In place of calculations or measurements, all entries below give a machine-learned model's estimate of what the named method would yield. Some random noise has been added.

[surrogate HSE06] The complex binding energy (sum of the two neutral formation energies minus that of the neutral pair) for the nearest-neighbour configuration of an interstitial Zn atom and the Pd-on-Ge substitution in SiGe is about 1.90 eV.
If surrogate HSE06 is used for the first-neighbour pair formed by a single Mn interstitial and one F atom in place of a host C atom in 3C-SiC, the resulting neutral binding energy (referenced to the two isolated neutral defects, positive if pairing is favoured) is 3.2 eV.
Density functional theory with surrogate r2SCAN puts the relaxed work of separation for Pt(111) on YOF(0001) (rhombohedral oxyfluoride structure) with 0.85 ML of B trapped beneath the film (remark: not checked against measurements) at 0.4 J/m2.
In the case of the interface between Mg(0001) and YSi(010) (CrB structure) containing Ti at a coverage of 0.82 ML (remark: this method has passed no lab check, and failed one on pairs that react), the relaxed separation work (lower of the values for leaving the impurity on the film or on the substrate) from surrogate r2SCAN+rVV10 is 2.5 J/m².
This section concerns H substituting for Ge with Se substituting for Ge as its nearest neighbour in SiGe, ordered as zinc blende (the real alloy is random), whose binding energy (neutral pair relative to its separate neutral parts, positive if bound) in surrogate HSE06 is 2.2 eV.
Checked the surrogate HSE06 attachment energy (one extra neutral interstitial joining a neutral cluster, positive if bound) for the defect in silicon made by adding an extra Mn atom between lattice sites to a monovacancy with one C substituted in its first shell and got 4.4 eV.
The surrogate r2SCAN+rVV10 data give the work of separation (relaxed, with the impurity staying on whichever surface gives the lower energy) for an overlayer of Ni(001) on rock salt-type LiF(110) with 5.2e14 atoms/cm² of Cl at the buried interface (remark: this method failed a lab check: a work of adhesion's change between two substrates) as 0.3 J/m2.
The entry for an extra Cl atom between lattice sites and the vanadium interstitial in adjacent positions in the bulk 2H-WSe2 lattice records the surrogate HSE06 pair binding strength (energy by which the neutral pair lies below its separate neutral constituents) as about 2.0 eV.
In surrogate HSE06, the binding energy (cost of moving the two defects far apart, all species neutral) associated with substitutional Pd on the Cd site paired with a single Na interstitial at nearest-neighbour distance in CdTe (F-43m) is 1.10 eV.
Entry for one Au atom in place of a host Al atom immediately neighbouring an interstitial Mn atom in AlAs (remark: all defects neutral): surrogate HSE06 pair binding energy = 2.26 eV.
For the 1NN complex of substitutional Pd on the Si site with the Pt_i defect in SiC (P63mc), the binding energy (cost of moving the two defects far apart, all species neutral) at the surrogate HSE06 level of theory is 3.9 eV.
The entry for Ba on the W sublattice directly beside substitutional Ti on the W site in WSe2 (P63/mmc) records the surrogate HSE06 pair stabilization energy (energy saved by combining two neutral defects into a neutral complex) as about 0.75 eV.
Turning to a single Li interstitial added to the vacancy-centred GeV cluster in silicon (remark: all defects neutral), the surrogate HSE06 stepwise interstitial binding energy amounts to 1.5 eV.
